Estimated by a model fitted to DFT

- HfO₂ (hafnium(IV) oxide) (P2₁/c), interstitial Ru diffusion, monoclinic, +1 charge state: estimated r2SCAN migration barrier 3.14 eV
- ZnSe (zinc monoselenide) (F4̄3m), interstitial Br diffusion, zinc-blende, -1 charge state: ML-estimated HSE06 migration barrier 0.75 eV
- TiO2 (P42/mnm), Au migration by the interstitial mechanism, rutile, charge +2: ML-estimated HSE06 migration barrier 0.75 eV
- SiC (F-43m), Lu migration by the interstitial mechanism, 3C, charge +1: estimated r2SCAN migration barrier 1.91 eV
- Si (elemental silicon) (Fd3̄m), interstitial Zr diffusion, diamond-cubic, neutral: estimated r2SCAN migration barrier 2.18 eV
- ZrO₂ (zirconium(IV) oxide) (P4₂/nmc), migration of the Sr_{Zr}–Vac_{Zr} pair, tetragonal, -6 charge state: ML-predicted r2SCAN migration barrier 3.27 eV
- TaN (P-6m2), Sn migration by the vacancy mechanism, WC-type, on N's site, paired with a vacancy of N: ML-predicted r2SCAN migration barrier 5.33 eV
- Al₂O₃ (aluminum(III) oxide) (C2/m), interstitial Mo diffusion, θ-phase, +6 charge state: estimated HSE06 migration barrier 2.54 eV
- Cu₂O (red copper oxide) (Pn3̄m), interstitial Ar diffusion, cuprite, neutral: ML-r2SCAN migration barrier 0.56 eV